Rough figures, taken from calculations and perturbed at random

We ran approximate HSE06 on a missing O atom (v<sub>O</sub>) in hafnium oxide in Pca2<sub>1</sub> and found that its (-1/-2) double acceptor level above the valence band is 5.08 eV.